# Predictions of a model fitted to DFT for materials that may not exist (not first-principles results)

ML-r2SCAN+rVV10 run on rhombohedral Ti₅Al₂C₃(0001) on rhombohedral RbDyS₂(0001) (remark: this method failed a lab check) finished: ideal work of separation = 0.3 J/m^2
ML-r2SCAN+rVV10 run on B1 NaI(100) on orthorhombic CaSO₄(001) (remark: this method failed a lab check) finished: ideal work of separation = 0.3 J/m^2
ML-r2SCAN+rVV10 run on inverse perovskite Ti₃InN(100) on cubic Si(111) (remark: this method failed a lab check) finished: ideal work of separation = 3.1 J/m^2
ML-r2SCAN+rVV10 run on hexagonal NbN(101̄0) on cubic AlP(100), coincidence cell 2 (remark: this method failed a lab check) finished: ideal work of separation = 1.4 J/m^2